Estimates for ideal, clean interfaces

Formula; Theory; Remark; Work of separation per unit area [J/m2]
TiRu(111)/Cr₅B₃(112) junction; estimated r²SCAN+rVV10; -; 4.72
Pm-3n Nb3Au(111) on Pnnm Zr2Se(010); estimated r²SCAN+rVV10; -; 3.11
hexagonal CuAlO₂(101̄0)/SiS₂(110) junction; estimated r²SCAN+rVV10; -; 0.29
Ho(0001)/InN(0001)A junction; estimated r²SCAN+rVV10; this method failed a lab check: work of separation; 3.64
Ti₂AlN(0001)/Sr₃BiN(100) junction; estimated r²SCAN+rVV10; this method failed a lab check: work of separation; 1.96
Cu₂CdSiSe₄(010)/SrAs(101̄0) junction; estimated r²SCAN+rVV10; -; 0.92
Cu₃Al(001)/TeO₃(0001) junction; estimated r²SCAN+rVV10; this method failed a lab check: work of separation; 4.64
PdAs₂(110)/In(101) junction; estimated r²SCAN+rVV10; -; 1.28
NbGa₃(001)/Pt₂B(0001) junction; estimated r²SCAN+rVV10; -; 3.64
YPt₂(110)/Bi₄Ge₃O₁₂(110) junction; estimated r²SCAN+rVV10; this method failed a lab check: work of separation; 2.59
SrMg(110)/Ba₂ZnO₃(001) junction; estimated r²SCAN+rVV10; this method failed a lab check: work of separation; 0.84
Cu₂ZnSiTe₄(001)/SrSnO₃(010) junction; estimated r²SCAN+rVV10; -; 0.92
TiB(001)/Gd₂BiO₂(001) junction; estimated r²SCAN+rVV10; -; 2.87
Ia-3 AgSbF6(100) on P4/nmm BaHI(001); estimated r²SCAN+rVV10; -; 0.43
Li₂ZrF₆(101̄0)/GaBO₃(101̄1) junction; estimated r²SCAN+rVV10; -; 0.72
Cs₂O(101̄4)/K₂SiF₆(110) junction; estimated r²SCAN+rVV10; -; 0.38
LaMg(111)/CrO₂(110) junction; estimated r²SCAN+rVV10; -; 3.45
ScPt(110)/TiIr₃(100) junction; estimated r²SCAN+rVV10; -; 4.18
Mo(110)/LiC(011) junction; estimated r²SCAN+rVV10; this method failed a lab check: work of separation; 2.09
CuMnAs(001)/Y₄C₅(010) junction; estimated r²SCAN+rVV10; -; 2.59
Y₂BiO₂(101)/LiCl(100) junction; estimated r²SCAN+rVV10; this method failed a lab check: work of separation; 0.73
Ca₃SiO(001)/Y₆WO₁₂(011̄2) junction; estimated r²SCAN+rVV10; -; 1.8
RbTbSe₂(112̄0)/Pr₂O₂S(0001) junction; estimated r²SCAN+rVV10; -; 0.69
Ti₃Al(0001)/RbO(011) junction; estimated r²SCAN+rVV10; this method failed a lab check: work of separation; 0.51